"CoHgSnS4","ML-estimated band gap","1.56 eV"

Students should remember that Zn0.03Ga0.97P0.99S0.01 has an ML-estimated bandgap of 2.2 electron volts.

# ML-estimated band gap E_g of Cd4Ga0.01As2Br2.99: 1.97 eV

Eu0.07Sr2.93Al2O6 [Pa-3] — ML-estimated band gap: 4.79 eV

Na2SeMo2O10 is characterized by an ML-estimated E_g of 3.57 electron-volts.

At room temperature, Na0.5Sn0.1Ge0.9Pb1.75S4 has an ML-estimated band gap of 1.74 eV.

Likewise, CdO0.99F0.01 possesses an ML-estimated band gap of 1.89 eV.

The ML-estimated bandgap of Rb2Cu2Si4H4O13 is generally given as 3.85 eV.

Does anyone have the ML-estimated fundamental gap of GeTeP handy?
It's 1.03 eV.

For the model, Zn4Cu5Te3S18 gets an ML-estimated E_g of 1.92 electronvolts.

Chapter 3 focuses on RbNd0.97Ga0.03S2 (R-3m, rhombohedral), with an ML-estimated band gap of 3.70 electron volts.

Chapter 3 focuses on Eu6YAl3B4O21, with an ML-estimated bandgap of 4.0 eV.

The room-temperature ML-estimated fundamental gap for Sr3CuIrCl2O5 is approximately 1.6 electronvolts.

ML-estimated band gap (TlCu4AsS4): 2.50 electron volts

Note that the room-temperature ML-estimated band gap of SrCdGeS3.92O0.08 is 3.46 eV.

The reference value for the ML-estimated band gap of Pr2Ru2S7 is 0.17 eV.